Estimates for ideal, clean interfaces

According to ML-r²SCAN+rVV10, the orthorhombic CuSe2 (101)/orthorhombic Te2SO7 (010) interface (remark: this method failed a lab check: work of separation) has a work of separation per unit area of 0.2 J/m^2.

According to ML-r²SCAN+rVV10, the tetragonal RuO2 (101)/hexagonal MgB2 (10-10) interface has a work of separation per unit area of 3.5 J/m^2.

At the ML-r²SCAN+rVV10 level, the monoclinic Ni5Ge3 (100)/cubic TaN (100) interface shows a work of separation per unit area of 2.8 J/m^2.

According to ML-r²SCAN+rVV10, the cubic MgPd (110)/cubic LaPt2 (110) interface has a work of separation per unit area of 2.4 J/m^2.